Surrogate-model predictions

When Cu(i)–Mg(In) in CuAu-I ordered In0.5Ga0.5As (chemically ordered alloy) is calculated with ML-predicted hybrid DFT (HSE06), the E_bind ((Mg(In)–Cu(i))× from Mg(In)′ + Cu(i)•, positive means attraction) is 0.41 eV.

When Y(Ga)–Ga(As) in ZB gallium arsenide is calculated with ML-predicted hybrid DFT (HSE06) (remark: shallow levels aren't counted), the (+/0) level relative to the valence band maximum is 0.21 eV.

When K(i)–Se(O) in hafnium oxide (HfO2) in Pca21 is calculated with surrogate hybrid DFT (HSE06), the E_bind ((Se(O)–K(i))• from Se(O)× + K(i)•, positive means attraction) is 0.2 eV.

We ran ML-predicted hybrid DFT (HSE06) on Fe(i)–N(O) in bromellite (beryllium oxide) (remark: shallow levels aren't counted) and found that its (3+/2+) level relative to the valence band maximum is 0.24 eV.

We ran estimated hybrid DFT (HSE06) on Ta(Ti)–Li(Ti) in anatase titanium dioxide (remark: shallow levels aren't counted) and found that its (2+/+) level relative to the valence band maximum is 0.93 eV.

We ran ML-estimated hybrid DFT (HSE06) on Cr(i)–Sn(C) in carbon (C) in Fd-3m and found that its E_bind ((Sn(C)–Cr(i))• from Sn(C)× + Cr(i)•, positive means attraction) is 0.69 eV.

We ran ML-estimated hybrid DFT (HSE06) on interstitial Ga diffusion in YAG (Y3Al5O12) in Ia-3d (garnet, 3+ charge state) and found that its migration barrier is 0.83 eV.

We ran ML-predicted hybrid DFT (HSE06) on K(i)–P(Si) in α-quartz silica and found that its E_bind (Fermi energy at the valence band edge, positive means attraction) is -1.16 eV.

We ran estimated hybrid DFT (HSE06) on N(O)–Mg(Zr) in ordered Hf0.5Zr0.5O2 in Pc (chemically ordered alloy) and found that its E_bind (neutral defects, positive means attraction) is 2.89 eV.

When Re(Ga)–F(O) in IGZO (InGaZnO4) in P2/m (chemically ordered alloy) is calculated with ML-estimated hybrid DFT (HSE06) (remark: shallow levels aren't counted), the (2+/+) level relative to the valence band maximum is 2.39 eV.

We ran surrogate hybrid DFT (HSE06) on Cu(i)–In(Zr) in monoclinic zirconia in P21/c and found that its E_bind ((In(Zr)–Cu(i))• from In(Zr)′ + Cu(i)••, positive means attraction) is 0.72 eV.

When Fe(i)–As(Si) in sinoite (disilicon dinitride oxide) is calculated with surrogate hybrid DFT (HSE06), the E_bind ((As(Si)–Fe(i))′′′ from As(Si)′′′ + Fe(i)×, positive means attraction) is 1.48 eV.